Calculated results with some random noise added

monoclinic HfO2, oxygen atom at an interstitial site beside interstitial hydrogen by approximate HSE06 → binding energy of the -3 complex -0.16 eV
wurtzite GaN, vacancy on the N site beside a Ga vacancy by approximate HSE06 → binding energy evaluated at the valence band's top 1.51 eV